Machine-learning estimates, not calculations

Ba on Hf's site next to N on O's site in HfZrO4 (Pc) (an ordered alloy) was studied in surrogate HSE06 (remark: shallow levels aren't counted), where its ε(0/-1) referenced to the valence band edge equals 2.2 eV.
C on O's site next to Fe on Al's site in θ-Al2O3 was studied in ML-HSE06, where its complex binding energy for total charge 0 equals 0.83 eV.
Within surrogate HSE06, Al on Si's site next to interstitial Si in quartz (SiO2) (P3221) is found to have a binding energy (positive if they attract) (Al_Si(-1) + Si_i(-1) → Al_Si–Si_i(-2)) of -0.55 eV.
The P_O-Ta_Hf pair in polar orthorhombic HfO2 was studied in ML-estimated HSE06, where its binding energy (positive if they attract) (P_O(-1) + Ta_Hf(-5) → P_O–Ta_Hf(-6)) equals -0.13 eV.
Within estimated HSE06, the Ag_Zr-H_i pair in monoclinic ZrO2 (P21/c) is found to have a defect-pair binding energy for Ag_Zr(-2) + H_i(+1) → Ag_Zr–H_i(-1) of 1.08 eV.
Vanadium hopping between interstitial positions in ordered zinc blende SiGe (F$\bar{4}$3m) (singly negative) was studied in ML-HSE06, where its migration barrier equals 1.29 eV.
Within ML-predicted HSE06, the Sn_Ga-H_i complex in InGaZnO4 (P2/m) (an ordered alloy) is found to have a charge-conserving binding energy for Sn_Ga(+1) + H_i(+1) → Sn_Ga–H_i(+2) of -0.36 eV.
A nearest-neighbor pair of interstitial N and a F_i interstitial in 3C-SiC was studied in ML-HSE06, where its neutral-state association energy equals 2.74 eV.
S_i in charge state 0 in LiTaO3 (R3c) (rhombohedral) was studied in ML-estimated r2SCAN, where its kinetic barrier to long-range diffusion equals 0.75 eV.
P migration by the interstitial mechanism in Si3N4 (P63/m) (β-phase, charge +3) was studied in ML-HSE06, where its kinetic barrier to long-range diffusion equals 0.67 eV.
Within surrogate HSE06, Al on the In sublattice and Be substituting for In on neighbouring sites in bixbyite In2O3 (remark: shallow levels aren't counted) is found to have a ε(+2/+1) above the valence band maximum of 0.49 eV.
A carbon atom at an interstitial site beside substitutional hafnium on the aluminum sublattice in wurtzite AlN (P63mc) was studied in estimated HSE06 (remark: shallow levels aren't counted), where its ε(+3/+2) measured down from the conduction band edge equals 4.77 eV.
Within ML-HSE06, Cu on Sn's site next to N on O's site in rutile SnO2 is found to have a binding energy in the neutral charge state of 2.38 eV.
A complex of one Ge atom in place of a host Ga atom and substitutional B on the Ga site at nearest-neighbour separation in beta-Ga2O3 was studied in estimated HSE06, where its equilibrium binding energy at the host's own trapped hole's level equals -0.22 eV.
A vacancy left by a missing As atom immediately neighbouring Se substituting for As in zinc-blende GaAs (F-43m) was studied in ML-predicted HSE06 (remark: shallow levels aren't counted), where its transition level above valence band (+2/0) equals 0.48 eV.
Iodine substituting for nitrogen paired with phosphorus in place of one silicon atom in orthorhombic Si2N2O was studied in ML-HSE06, where its fixed-charge binding energy for I_N(0) + P_Si(-3) → I_N–P_Si(-3) equals 2.29 eV.